Q: What does ML-r²SCAN+rVV10 give for monoclinic Ir1 La8 Pt5 S10 Te4 (P2/m)?
A: The minimum phonon thermal conductivity is 0.529 W/(m K).

Q: What does ML-DFT-r2SCAN give for tetragonal Al1 Cu27 Ga3 Zn6 (P4/mmm)?
A: The transverse acoustic velocity is 2.30 km s⁻¹.

Task: estimate the ML-r²SCAN+rVV10 result for monoclinic ordered InTe0.75S0.25 (P2/c).
Answer: lowest plasma frequency ω_p 3.84 eV

Task: estimate the ML-DFT-r2SCAN result for hexagonal Br1 O12 P3 Sr5 (P63/m) (at T = 300 K).
Answer: median phonon MFP for thermal transport 12.0 nm

Q: What does ML-r²SCAN + SOC give for C12H24Br2SrN6O7 (C2)?
A: The E_g (r2SCAN+SOC) is 4.79 eV.

Q: What does ML-DFT-r2SCAN give for monoclinic Ge1 N3 Na1 Si1 (P21) (at T = 300 K)?
A: The heat-capacity-weighted anharmonic phonon linewidth as a percentage of frequency is 0.74.

Q: What does ML-DFT-r2SCAN give for Dy3MgAlS7 (P63)?
A: The c-axis hole effective mass is 0.96 m_0.

Task: estimate the ML-r²SCAN+rVV10 shifted to the HSE06 gap result for monoclinic Np1 Pu2 Rb3 Te6 (C2/m).
Answer: estimated absorption edge offset above E_g 0.224 eV

Q: What does ML-DFT-r2SCAN give for ScCo2Cu9 (P63/mmc)?
A: The optical absorption per unit volume of a small spherical particle in water between 400 and 700 nm is 17.2 μm²/μm³.

Task: estimate the ML-r²SCAN shifted to the HSE06 gap result for trigonal ordered EuCl1.5I0.5 (P-3m1).
Answer: long-wavelength refractive index 1.83

Task: estimate the ML-r²SCAN+rVV10 shifted to the HSE06 gap result for trigonal Bi4 Br9 Cl9 Cs3 Rb3 (P-3m1).
Answer: energy at which direct absorption first reaches 1 per micrometre 3.48 eV

Task: estimate the ML-DFT-r2SCAN result for tetragonal Co1 Ru3 W4 (P4/mmm).
Answer: interband contribution to ε_2 at 2 eV 33.1

Task: estimate the ML-r²SCAN+rVV10 result for hexagonal As2 Ga1 Y6 (P-62m).
Answer: opaque-surface solar absorptance α_sol 55.2 %

Task: estimate the ML-r²SCAN+rVV10 result for rhombohedral Ag7 In8 La7 (R-3m).
Answer: −Re(ε)/Im(ε) at a wavelength of 633 nm 0.25

Q: What does ML-DFT-r2SCAN give for monoclinic Ca2 O6 Pd1 Ru1 (C2/m)?
A: The D_calc is 5.28 g/cc.

Task: estimate the ML-DFT-r2SCAN result for orthorhombic Ge1 La2 Ni5 (Cmcm).
Answer: interband contribution to ε_2 at 1.25 eV 35.1